# Machine-learning estimates for possibly hypothetical materials (not simulated directly)

Calculations on the (001) surface of Cu2CdGeS4 (P-1) with ML-r2SCAN+rVV10 yield an IP of 5.2 eV. With ML-r2SCAN meta-GGA, we obtain for cubic Pd4As3 (I-43d) a heat of formation of -0.3 eV per atom. Calculations on the orthorhombic Li2SiSnAsP (100) surface (Imm2) with ML-r2SCAN meta-GGA yield a surface energy γ of 0.7 J m-2. With ML-r2SCAN meta-GGA, we obtain for BaLu2Te4 (Cmcm) a hole effective mass mp* of 0.5 m0.